Calculated results with some random noise added

Calculations on Al_Hf–Zr_Hf in ferroelectric orthorhombic HfO2 with approximate HSE06 yield a pairing energy (positive = bound) for (Al_Hf-Zr_Hf)⁰ from Al_Hf⁰ + Zr_Hf⁰ of 0.11 eV. With approximate HSE06, we obtain for C_Ga–H_i in alpha-GaN a pairing energy (positive = bound) for (C_Ga-H_i)⁰ from C_Ga⁺¹ + H_i⁻¹ of 2.8 eV. Calculations on Zn_Si–H_i in diamond cubic Si with approximate HSE06 yield a pairing energy (positive = bound) for (Zn_Si-H_i)⁻¹ from Zn_Si⁻² + H_i⁺¹ of 1.44 eV. With approximate HSE06, we obtain for B_Si–Mg_Si in 4H-SiC (remark: B_Si–Mg_Si can rearrange into a lower defect) a pairing energy (positive = bound) for neutral defects of 0.75 eV. With approximate HSE06, we obtain for B_Al–Ga_Al in wurtzite AlN in No. 186 a pairing energy (positive = bound) for Fermi level at the conduction band minimum of 0.2 eV.